Machine-learning estimates, not calculations

{"compound": "Im-3m Fe(100) on Cmcm NiB(111)", "method": "ML-predicted r2SCAN+rVV10", "work of separation [J/m²]": 4.56}
{"compound": "NiGe (101) with a Pa (110) overlayer", "method": "ML-predicted r2SCAN+rVV10", "work of separation [J/m²]": 3.61}